Note: every value here is a machine-learned estimate of the named method's result; none was calculated or measured. Some random noise has been added.

For one N atom in an interstitial position at the junction of Pt and Si(001) (remark: an idealized interface), estimated r2SCAN gives the segregation energy per dopant atom as -1.61 eV.
Going by estimated r2SCAN, the interface segregation energy for N at a site normally held by Ge at the interface between amorphous Zr0.8Sc0.2O1.9 and Ge(001) (remark: an idealized interface; a learned potential made the glass) should be -1.5 eV.
For the bulk-to-interface segregation energy for an extra Zr atom between lattice sites sitting between the Ti3Cu4 film and the Si(001) surface (remark: an idealized interface), the estimated r2SCAN value is -2.32 eV.
Based on estimated r2SCAN, the segregation energy (final minus initial energy as the dopant leaves the semiconductor interior for the best interface site) for the Pd_i defect placed at the TaC-on-SiGe(001) interface (remark: an idealized interface) is estimated at about -2.16 eV.
If you need the interfacial dopant segregation energy for the Mg-on-Si substitution in the interfacial region of TiCu2Al/Si(111) (remark: an idealized interface), estimated r2SCAN gives about -2.8 eV.
Next is N at a site normally held by Ge at the buried interface of amorphous SiO2-covered Ge(001) (remark: an idealized interface; a learned potential made the glass), where estimated r2SCAN puts the segregation energy (final minus initial energy as the dopant leaves the semiconductor interior for the best interface site) at about -1.5 eV.
The estimated r2SCAN value of the interfacial segregation energy for the Ga_Si substitutional defect placed at the HfGe2 (C49)-on-Si(110) interface (remark: an idealized interface) is -1.2 eV.
Estimated r2SCAN | a single Mo interstitial at the Si(001) face beneath a layer of amorphous Sn0.6Zn0.4O1.6 (remark: an idealized interface; a learned potential made the glass) | segregation energy | about -0.3 eV
Evaluating the interface segregation energy (referenced to the dopant inside the semiconductor, negative if the best interface site attracts it) for H at an interstitial site located at the Si(111)/BeAu boundary (remark: an idealized interface) with estimated r2SCAN gives -0.6 eV.
The interfacial dopant segregation energy that estimated r2SCAN assigns to an extra N atom between lattice sites at the interface of Si(001) with an overlayer of VN (remark: an idealized interface) is -2.1 eV.
What does estimated r2SCAN give for the segregation energy (best interface site versus semiconductor bulk, negative values favour pile-up) of the Mg_Si substitutional defect where W meets Si(111) (remark: an idealized interface)? -2.7 eV.
Turning to an interstitial Sc atom where MgPd meets Si(111) (remark: an idealized interface), the estimated r2SCAN segregation energy amounts to -1.81 eV.
Q: What is the estimated r2SCAN segregation energy (final minus initial energy as the dopant leaves the semiconductor interior for the best interface site) for the F_i defect in the interfacial region of Pt3In (relaxed from COD 9009698)/Si(110) (remark: an idealized interface)? A: -0.83 eV.
For an extra N atom between lattice sites at an interface site in the Mo (bcc)/Ge(111) stack (remark: an idealized interface), the estimated r2SCAN bulk-to-interface transfer energy (dopant energy at the best interface site minus that in the semiconductor) is about -2.84 eV.
Property: segregation energy per atom (most stable interface position minus a position inside the semiconductor); system: an extra W atom between lattice sites placed at the V3Ge-on-Si(110) interface (remark: an idealized interface); estimated r2SCAN value: -3.3 eV.
